Properties predicted by machine learning for real and hypothetical materials (not simulated directly):

Calculations on the Al_Li + Li_Al antisite pair in LiAlC₄N₄ (P4̄3m) (charge: 0) with ML-r2SCAN yield an E_f (close antisite pair) of 4.0 eV. With ML-r2SCAN, we obtain for Tb₄Si₂O₇Te₃ (I4₁/amd) a conduction-band effective mass of 1.9 m_e. With ML-HSE06+SOC, we obtain for the AlGaP (Al fraction 0.9375)/GaP heterojunction grown on Si(110) (remark: this method failed a lab check) a barrier height for holes going from Al₀.₉₃₇₅Ga₀.₀₆₂₅P to GaP of -0.6 eV. Calculations on the K₀.₅Ag₀.₅NbO₃/KTaO₃ heterojunction grown on Ba₀.₅Ca₀.₅TiO₃(001) with an ML model of a dielectric-dependent hybrid+SOC (remark: this method failed a lab check) yield a barrier height for holes going from K₀.₅Ag₀.₅NbO₃ to KTaO₃ of 0.6 eV.